Formula; Space group; Method; Result
TlYb₂; Pnma; ML-r2SCAN; plasma energy ħω_p 1.79 eV
Ni6TbS2; I4mm; ML-r2SCAN; plasma energy ħω_p 2.33 eV
Sc₂LaSr₃O₉; P-3m1; ML-r2SCAN+U; plasma energy ħω_p 1.24 eV
GaNi₄K₂Si; P-3m1; ML-r2SCAN; plasma energy ħω_p 4.60 eV
Al₂PtRh; P4/mmm; ML-r2SCAN; plasma energy ħω_p 6.33 eV
Au₃Ba₃BrClO₄; R3m; ML-r2SCAN; intraband plasma energy at the r2SCAN level 1.11 eV
Rh₃NiSc₂; R-3m; ML-r2SCAN; plasma energy ħω_p 3.90 eV
CuPdYCa; Amm2; ML-r2SCAN; plasma energy ħω_p 4.17 eV
Ni₄In₂AlNb₅Zr; I4/m; an ML model of the bands' velocities (r2SCAN, with PBEsol's spin-orbit correction); intraband plasma energy at the r2SCAN level 2.24 eV
NbRu₂Ge; Fm-3m; ML-r2SCAN; plasma energy ħω_p 3.42 eV
Ga₃Co₃P₂Rh₆C; I-4m2; ML-r2SCAN; plasma energy ħω_p 2.70 eV
AlMn₆V₅; Immm; ML-r2SCAN; plasma energy ħω_p 3.57 eV
CuAl₄Sb; C2/m; ML-r2SCAN; plasma energy ħω_p 6.65 eV
BiMg₅Sc₆; Immm; ML-r2SCAN; plasma energy ħω_p 2.61 eV
Sr2CoSe4; I4/mmm; ML-r2SCAN+U; plasma energy ħω_p 3.46 eV
MgRu12Al7; Cmmm; ML-r2SCAN; plasma energy ħω_p 3.67 eV
Cu₄RhTi₅; P4/mmm; ML-r2SCAN; plasma energy ħω_p 3.51 eV
Bi₄ZrSc₂; I4/mmm; ML-r2SCAN; plasma energy ħω_p 4.03 eV
PdFeSc₄; P4/mmm; ML-r2SCAN; plasma energy ħω_p 2.86 eV
BaNiGaSi; P-3m1; ML-r2SCAN; plasma energy ħω_p 4.23 eV
In₂Ti₂Er; I4/mmm; ML-r2SCAN; plasma energy ħω_p 2.50 eV
RhW₃; Pm-3n; ML-r2SCAN; plasma energy ħω_p 4.37 eV
KAu3Pb6; P21/m; ML-r2SCAN; plasma energy ħω_p 3.18 eV
AuLi₁₅; P-6m2; ML-r2SCAN; plasma energy ħω_p 5.45 eV
Pd₅PtTe; P4/mmm; ML-r2SCAN; plasma energy ħω_p 3.99 eV
ScZrAu2V2; P3m1; ML-r2SCAN; plasma energy ħω_p 1.82 eV
Mg2ZrRh3; P-3m1; ML-r2SCAN; plasma energy ħω_p 4.52 eV
GaAlTa₄Pa₄Se₂; R3m; ML-r2SCAN; plasma energy ħω_p 2.05 eV
Cu₂VDy₆O₄; I4/m; ML-r2SCAN; plasma energy ħω_p 2.07 eV
Ga₄Mo₃Zr₂; Cm; ML-r2SCAN; plasma energy ħω_p 2.30 eV
InV₅C₂; Immm; ML-r2SCAN; plasma energy ħω_p 2.77 eV
InPt₁₂Sc₃; P4/mmm; ML-r2SCAN; plasma energy ħω_p 3.96 eV